| Formula | Functional | Remark | Dens. [g/cc] |
|---|---|---|---|
| non-crystalline Ta2O5–SnO2–Ga2O3 (62.4 mol% Ta2O5, 29.1 mol% SnO2, 8.5 mol% Ga2O3) | ML-r²SCAN+rVV10 | a learned potential made the glass | 7.21 |
| non-crystalline Ga14Ge11Se15S60 (at.%) | ML-r²SCAN+rVV10 | a learned potential made the glass | 3.02 |
| amorphous Si91B9 oxynitride with 20% N | ML-r²SCAN+rVV10 | a learned potential made the glass | 2.34 |
| amorphous Si78Y15Mg7 oxide | ML-r²SCAN+rVV10 | a learned potential made the glass | 2.77 |
| non-crystalline Ba0.46Si0.35Al0.19O0.98N0.31 | ML-r²SCAN+rVV10 | a learned potential made the glass | 4.34 |
| non-crystalline Ge28Te42Se30 (at.%) | ML-r²SCAN+rVV10 | a learned potential made the glass | 4.91 |
| non-crystalline ZrO2–Ta2O5–BaO (78.9 mol% ZrO2, 11.1 mol% Ta2O5, 10 mol% BaO) | ML-r²SCAN+rVV10 | a learned potential made the glass | 6.04 |
| non-crystalline Hf0.7La0.19Al0.11O1.71N0.09 | ML-r²SCAN+rVV10 | a learned potential made the glass | 8.30 |
| non-crystalline In2O3–SnO2–Al2O3–Ga2O3 (32.1 mol% In2O3, 47.3 mol% SnO2, 14.5 mol% Al2O3, 6.1 mol% Ga2O3) | ML-r²SCAN+rVV10 | a learned potential made the glass | 6.11 |
| non-crystalline TiO2–SiO2–Al2O3 (48.1 mol% TiO2, 44.9 mol% SiO2, 7 mol% Al2O3) | ML-r²SCAN+rVV10 | a learned potential made the glass | 2.94 |
| non-crystalline Sb14Te24Se62 (at.%) | ML-r²SCAN+rVV10 | a learned potential made the glass | 5.06 |
| non-crystalline SnO2–SiO2–In2O3–ZrO2 (41.6 mol% SnO2, 33.5 mol% SiO2, 15.6 mol% In2O3, 9.2 mol% ZrO2) | ML-r²SCAN+rVV10 | a learned potential made the glass | 5.33 |
| non-crystalline Zn80S20 | ML-r²SCAN | a learned potential made the glass | 5.56 |
| non-crystalline TiO2–Ta2O5 (77.3 mol% TiO2, 22.7 mol% Ta2O5) | ML-r²SCAN+rVV10 | a learned potential made the glass | 5.61 |
| non-crystalline Ge14Te39S47 (at.%) | ML-r²SCAN+rVV10 | a learned potential made the glass | 4.04 |
| amorphous Hf57Zr23Si20 oxide | ML-r²SCAN+rVV10 | a learned potential made the glass | 7.11 |